Surrogate-model predictions

ZnTe, F on Te moving with a neighbouring V_Te, q = -1, zinc-blende / estimated r2SCAN / kinetic barrier to long-range diffusion: 2.06 eV
β-Si3N4, Ag interstitial in the +2 charge state / ML-estimated HSE06 / long-range migration barrier: 0.2 eV
ZrO2 (P42/nmc), interstitial Pt atom, q = +2, tetragonal / ML-estimated r2SCAN / migration barrier: 2.32 eV
bixbyite In2O3, As interstitial in the -1 charge state / ML-estimated HSE06 / kinetic barrier to long-range diffusion: 1.41 eV
ZnO (P63mc), migration of interstitial tin, wurtzite, charge 0 / ML-r2SCAN / migration energy: 0.83 eV
orthorhombic YF3, mobile interstitial Au in the -1 charge state / ML-predicted HSE06 / long-range migration barrier: 0.97 eV
GeO2 (P42/mnm), migration of interstitial S, rutile, charge +2 / ML-predicted r2SCAN / migration barrier: 1.48 eV
zinc-blende ZnS, Pd_int with charge +1 / estimated r2SCAN / rate-limiting migration barrier: 0.36 eV
InGaAs2 (P-4m2), Pd in interstitial configuration in charge state +2, ordered zinc-blende / ML-estimated r2SCAN / diffusion barrier: 0.48 eV
Cu2O, Re_i in the +3 charge state, cuprite / estimated HSE06 / migration barrier: 1.21 eV
Ge (Fd-3m), P_Ge with a neighbouring V_Ge, q = 0, diamond-cubic / ML-estimated HSE06 / migration barrier: 1.4 eV
rhombohedral LiTaO3, S in interstitial configuration, q = +2 / ML-predicted r2SCAN / long-range migration barrier: 1.23 eV
HfZrO4, P(i)^+3, ordered ferroelectric / estimated r2SCAN / kinetic barrier to long-range diffusion: 1.45 eV
hexagonal La2O3, Pd_i in charge state +3 / ML-predicted r2SCAN / migration barrier: 1.7 eV
MoS2, interstitial Sb atom carrying total charge +1, bulk 2H / ML-r2SCAN / diffusion barrier: 1.04 eV
Si (Fd-3m), substitutional Se on the Si sublattice diffusing with a Si vacancy carrying total charge -2, diamond-cubic / ML-estimated r2SCAN / migration barrier: 1.68 eV